Machine-learning estimates, not calculations

According to estimated r²SCAN+rVV10, a titanium monosilicide (001)/cadmium telluride (110) junction (remark: this method failed a lab check: work of separation) has a work of separation of 1.2 J m-2.
At the estimated r²SCAN+rVV10 level, Im-3m Fe(110) on P-3m1 Er2O2Se(0001) (remark: this method failed a lab check: work of separation) shows a work of separation of 1.76 J m-2.
According to estimated r²SCAN+rVV10, a BiCuS2 (001)/platinum diphosphide (100) junction has a work of separation of 0.87 J m-2.
At the estimated r²SCAN+rVV10 level, a Ba2Nb5O9 (001)/TmIn3 (100) junction shows a work of separation of 1.29 J m-2.
At the estimated r²SCAN+rVV10 level, an actinium dihydride (111)/niobium digermanide (0001) junction shows a work of separation of 2.1 J m-2.
According to estimated r²SCAN+rVV10, Fd-3m YPt2(110) on P21/m PbTi3O7(100) (remark: this method failed a lab check: work of separation) has a work of separation of 1.77 J m-2.
According to estimated r²SCAN+rVV10, a lanthanum gallate (100)/antimony trisulfide (100) junction has a work of separation of 0.45 J m-2.
According to estimated r²SCAN+rVV10, P6/mmm YCu5(10-10) on P63/mmc Re(0001) has a work of separation of 3.5 J m-2.
According to estimated r²SCAN+rVV10, a pentatungsten trisilicide (110)/niobium diarsenide (001) junction has a work of separation of 3.7 J m-2.
At the estimated r²SCAN+rVV10 level, a ditantalum nitride (10-10)/lithium bromide (100) junction (remark: this method failed a lab check: work of separation) shows a work of separation of 0.8 J m-2.
At the estimated r²SCAN+rVV10 level, an IrGe4 (10-10)/tetragonal lead titanate (100) junction (remark: this method failed a lab check: work of separation) shows a work of separation of 0.91 J m-2.
At the estimated r²SCAN+rVV10 level, a LaRu2 (100)/cubic copper(I) iodide (100) junction (remark: this method failed a lab check: work of separation) shows a work of separation of 1.71 J m-2.